formula  space group  theory  remark  result
amorphous La62N21Hf17 oxynitride with 31% N  -  ML-r²SCAN+rVV10  a learned potential made the glass  E-modulus 88 GPa
triclinic Sn2Hg2GeOs2Br18  P-1  ML-HSE06 hybrid DFT  -  predicted band gap 1.27 eV